Neural-network predictions for real and hypothetical materials.

Zn3GaN (space group Pm-3m) by ML-PBEsol → ρ(300 K) 20 μΩ-cm
In₆S₇(001)/Ge(110) interface by ML-r²SCAN+rVV10 with HSE06 band edges → hole barrier from In₆S₇ into Ge -0.5 eV
CsNa₄ScMnPd₂Se₇ (space group P2₁/c, #14) by ML-G0W0 with spin-orbit coupling → predicted electronic band gap 1.0 eV
La₃Pd₉C₃N (space group I4̄2m, #121) by ML-PBEsol → ρ(300 K) 75 μΩ-cm